Machine-learning estimates, not calculations

crystal	theory	remark	result
orthorhombic YSi(010) deposited on cubic PbS(110)	surrogate r²SCAN+rVV10	this method failed a lab check: work of separation	work per unit area to separate the interface into two free surfaces 1.5 J m-2
cubic FeNi₃(111) deposited on body-centered cubic Nb(110)	surrogate r²SCAN+rVV10	-	work per unit area to separate the interface into two free surfaces 4.74 J m-2
Pm-3m VRh3(110) on C2/m Pt3Si(110)	surrogate r²SCAN+rVV10	-	work per unit area to separate the interface into two free surfaces 4.34 J m-2
cubic FeNi₃(100) deposited on hexagonal Cd(0001)	surrogate r²SCAN+rVV10	-	work per unit area to separate the interface into two free surfaces 2.67 J m-2
cubic MnO(100) deposited on cubic ZnSe₂(100)	surrogate r²SCAN+rVV10	-	work per unit area to separate the interface into two free surfaces 0.67 J m-2
cubic BaSnO₃(110) deposited on orthorhombic Zn₂SnO₄(001) [spinel (100)]	surrogate r²SCAN+rVV10	-	work per unit area to separate the interface into two free surfaces 1.73 J m-2
orthorhombic NiGe(001) deposited on β-Li₃Sb(100)	surrogate r²SCAN+rVV10	this method failed a lab check: work of separation	work per unit area to separate the interface into two free surfaces 1.35 J m-2
body-centered cubic Mo(111) deposited on A-Nd₂O₃(0001)	surrogate r²SCAN+rVV10	this method failed a lab check: work of separation	work per unit area to separate the interface into two free surfaces 1.72 J m-2
In(101) on CaTiO₃(100) (orthorhombic perovskite structure)	surrogate r²SCAN+rVV10	this method failed a lab check: a work of adhesion's change between two substrates	reversible work per unit area to separate the interface into two free surfaces 0.61 J m-2
bct In(110) deposited on TiAl3-type NbGa₃(101)	surrogate r²SCAN+rVV10	-	work per unit area to separate the interface into two free surfaces 2.01 J m-2
rhombohedral NiCl₂(0001) deposited on high-temperature BaGeO₃(001)	surrogate r²SCAN+rVV10	-	work per unit area to separate the interface into two free surfaces 0.31 J m-2
Ca(001) on Ga₂O₃(0001) (corundum structure)	surrogate r²SCAN+rVV10	this method failed a lab check: a work of adhesion's change between two substrates	reversible work per unit area to separate the interface into two free surfaces 2.65 J m-2
cubic Laves phase MgCu₂(100) deposited on orthorhombic Ni₂Si(001)	surrogate r²SCAN+rVV10	-	work per unit area to separate the interface into two free surfaces 3.32 J m-2
Al(001) on ZrO₂(001) (tetragonal zirconia structure)	surrogate r²SCAN+rVV10	this method failed a lab check: a work of adhesion's change between two substrates	reversible work per unit area to separate the interface into two free surfaces 1.24 J m-2
tetragonal MgF₂(110) deposited on trigonal BaZnO₂(101̄0)	surrogate r²SCAN+rVV10	-	work per unit area to separate the interface into two free surfaces 1.41 J m-2
orthorhombic BaPd(010) deposited on orthorhombic CaSc₂O₄(001)	surrogate r²SCAN+rVV10	this method failed a lab check: work of separation	work per unit area to separate the interface into two free surfaces 0.95 J m-2